## MnSi₂O₆ (space group P2₁, No. 4)
ML-r2SCAN results
remark: without LO-TO splitting
highest optical phonon frequency at Γ: 1131 cm⁻¹